Learned estimates of DFT results for possibly hypothetical materials (not calculations)

| formula | space group | case | theory | result |
|---|---|---|---|---|
| TiNbSi | Pnma | (210) surface | an ML model of the study of adsorption in HSE06+D4 (starting from r2SCAN's structures) | H* adsorption energy ΔE_ads (hybrid DFT, HSE06+D4) -1.34 eV |
| Sr2MgO4 | I4/mmm | (001) surface | an ML model of the study of adsorption in HSE06 (starting from r2SCAN's structures) | HSE06-calculated sulfur adsorption energy ΔE_S 0.01 eV |
| C14H17NO3S | P21 | (001) surface | an ML model of the study of adsorption in HSE06+D4 (starting from r2SCAN's structures) | HSE06-D4 adsorption energy of OH 1.56 eV |
| tetragonal Ta26W3Bi | P4/mmm, tetragonal | (110) face | an ML model of the study of adsorption in HSE06+D4 (starting from r2SCAN's structures) | O* adsorption energy ΔE_ads (hybrid DFT, HSE06+D4) -2.98 eV |
| orthorhombic HfPdSi | Pmmn, orthorhombic | (021) face | ML-RPBE | DFT (RPBE) adsorption energy for N* -1.51 eV |
| NbRuGa | P-62m | (11-21) surface | an ML model of the study of adsorption in HSE06+D4 (starting from r2SCAN+rVV10's structures) | O* adsorption energy ΔE_ads (hybrid DFT, HSE06+D4) -1.87 eV |
| tetragonal SrCa2Ti8S16 | P4/nmm, tetragonal | (102) face | an ML model of the study of adsorption in HSE06 (starting from r2SCAN's structures) | HSE06-calculated hydrogen adsorption energy ΔE_H -0.37 eV |
| tetragonal HAlO2 | I-42d, tetragonal | (001) face | ML-r2SCAN meta-GGA | OOH adsorption energy (r2SCAN) 4.09 eV |